Estimated by a model fitted to DFT

Cmcm ZrSi2(001) on I4/mmm Pt2Si(101) | ML-estimated r²SCAN+rVV10 | work of separation: 3.03 J/m^2
Cr2AlC(0001) on Ba3W2O9(01-12) | ML-estimated r²SCAN+rVV10 (remark: this method failed a lab check: work of separation) | work of separation: 1.17 J/m^2
YSe(100) on ThNi2(10-11) | ML-estimated r²SCAN+rVV10 | work of separation: 1.37 J/m^2
Ti(0001)/polar orthorhombic hafnia-type HfO2(110) | ML-estimated r²SCAN+rVV10 (remark: this method failed a lab check: a work of adhesion's change between two substrates) | work of separation: 2.71 J/m^2
Pm-3m TiRu(110) on Cmcm Pd3Te2(010) | ML-estimated r²SCAN+rVV10 | work of separation: 3.09 J/m^2
AlN(0001)B on MgPSe3(0001) | ML-estimated r²SCAN+rVV10 | work of separation: 0.68 J/m^2
Ti3Ge(110) on cubic GeTe(110) | ML-estimated r²SCAN+rVV10 (remark: this method failed a lab check: work of separation) | work of separation: 1.83 J/m^2
LiGa(111) on Pa(110) | ML-estimated r²SCAN+rVV10 | work of separation: 2.11 J/m^2
Bi2O2Se(101) on cubic ZnS(111)A | ML-estimated r²SCAN+rVV10 | work of separation: 0.59 J/m^2
Cmcm ScGe2(001) on Fm-3m HoS(100) | ML-estimated r²SCAN+rVV10 | work of separation: 1.42 J/m^2
Pm-3m Pd3Sn(111) on P-3m1 ZrSe2(0001) | ML-estimated r²SCAN+rVV10 (remark: this method failed a lab check: work of separation) | work of separation: 0.9 J/m^2
SrSnO3(001) on cubic SrZrO3(110) | ML-estimated r²SCAN+rVV10 | work of separation: 3.07 J/m^2
SrAg5(0001) on Ti3InN(100) | ML-estimated r²SCAN+rVV10 | work of separation: 1.98 J/m^2
Y(0001)/RuSi(110) | ML-estimated r²SCAN+rVV10 (remark: this method has passed no lab check, and failed one on pairs that react) | work of separation: 3.12 J/m^2
CuTe(001) on KI(110) | ML-estimated r²SCAN+rVV10 (remark: this method failed a lab check: work of separation) | work of separation: 0.17 J/m^2
Mo(110)/WSi2(001) | ML-estimated r²SCAN+rVV10 (remark: this method has passed no lab check, and failed one on pairs that react) | work of separation: 4.69 J/m^2
δ-NbN(100) on ZnIn2Se4(001) | ML-estimated r²SCAN+rVV10 (remark: this method failed a lab check: work of separation) | work of separation: 1.07 J/m^2
Rh(001)/Sb2O3(100) | ML-estimated r²SCAN+rVV10 (remark: this method failed a lab check: a work of adhesion's change between two substrates) | work of separation: 1.05 J/m^2
tetragonal BaTiO3(100) on MnF2(100) | ML-estimated r²SCAN+rVV10 | work of separation: 0.85 J/m^2
ZrTe(11-20) on Nb3Sn(111) | ML-estimated r²SCAN+rVV10 | work of separation: 2.63 J/m^2
YB4(100) on TaSe3(10-1) | ML-estimated r²SCAN+rVV10 | work of separation: 1.31 J/m^2
Pm-3n Nb3Au(100) on Fd-3m LaRu2(110) | ML-estimated r²SCAN+rVV10 | work of separation: 4.32 J/m^2
Fm-3m PbSe(100) on P212121 Ag2SiO3(001) | ML-estimated r²SCAN+rVV10 | work of separation: 1.21 J/m^2
RbHoO2(0001) on CaSO4(010) | ML-estimated r²SCAN+rVV10 | work of separation: 0.21 J/m^2